Machine-learning estimates, not calculations

TaN(10-10) [P-6m2] covered by body-centered cubic W(100) by surrogate r2SCAN+rVV10 → ideal work of separation 3.84 J m-2
Rh2S3(100) covered by ZnGa2O4(100) by surrogate r2SCAN+rVV10 → ideal work of separation 1.39 J m-2
Ti2C(100) covered by Cd(10-11) by surrogate r2SCAN+rVV10 → ideal work of separation 2.33 J m-2
Fd-3m LuIr2(111) on R-3m GaGeTe(0001) by surrogate r2SCAN+rVV10 (remark: this method failed a lab check: work of separation) → ideal work of separation 1.33 J m-2
Nb3Au(100) covered by CuMnAs(001) by surrogate r2SCAN+rVV10 → ideal work of separation 3.75 J m-2
Na(110)/TiB(101) by surrogate r2SCAN+rVV10 (remark: this method has passed no lab check, and failed one on pairs that react) → ideal work of separation 1.34 J m-2
WC(10-10) covered by YAg(100) by surrogate r2SCAN+rVV10 → ideal work of separation 4.07 J m-2
ZrNi3(10-11) covered by Mo5Si3(110) by surrogate r2SCAN+rVV10 → ideal work of separation 4.94 J m-2